According to ML-r²SCAN+U+rVV10, Mn2VSbO6 (P2_1/c) has an estimated energy gap of 1.54 eV.
At the ML-DFT (r2SCAN) level, the (010) surface of V6Te5 (Ibam) shows a WF of 4.39 eV.
At the ML-r²SCAN+rVV10 level, amorphous B0.64W0.17Ge0.11In0.08O1.81 (remark: a learned potential made the glass) shows a ΔE_f of -2.29 eV/atom.
At the ML-DD-RSH-CAM level, a selenium antisite on the indium site (SeIn) in In8CuAg7Se16 (P1) (remark: further charges may be stable) shows a (+1/0) CTL above the VBM of 0.44 eV.
According to an ML model of a dielectric-dependent hybrid + SOC, the β-Ga0.75Al1.25O3/β-Al0.5In0.25Ga1.25O3 heterojunction, coherently strained to (−201)-oriented β-Ga2O3 (remark: this method failed a lab check) has a conduction-band offset (β-Al0.5In0.25Ga1.25O3 minus β-Al1.25Ga0.75O3) of -0.75 eV.
According to ML-DFT (r2SCAN), a (310)-oriented NbMoNiB2 surface (P4/mbm) has a WF of 4.50 eV.
According to ML-DFT (r2SCAN), Dy3RuO5F3 (P2_1) has an electron band mass of 10.9 m_0.
At the ML-DFT (r2SCAN) level, a neutral tellurium monovacancy (VTe) in Mn2NTe (P4/nmm) (in the tellurium-rich limit) shows a formation enthalpy of 1.75 eV.